Ir2 La10 P2 S6 Se21 in C2/m, monoclinic by ML-r2SCAN and r2SCAN+rVV10 → low-frequency dielectric constant 16